Surrogate-model predictions

monoclinic HfO2, Ba on Hf's site next to Be on Hf's site by ML-estimated HSE06 (remark: shallow levels aren't counted) → transition level below conduction band (-2/-3) 3.02 eV
silicon, nearest-neighbour pair of Mg at a site normally held by Si and B at a site normally held by Si by estimated HSE06 (remark: shallow levels aren't counted) → ε(0/-1) measured down from the conduction band edge 0.77 eV
wurtzite GaN (P63mc), first-neighbour pair formed by La occupying one Ga site and C at a site normally held by Ga by surrogate HSE06 (remark: shallow levels aren't counted) → charge transition level (+1/0) below the conduction band minimum 0.17 eV
2H-AlN, Ag on Al's site next to Fe on Al's site by ML-predicted HSE06 (remark: shallow levels aren't counted) → -2/-3 level below the conduction band minimum 1.09 eV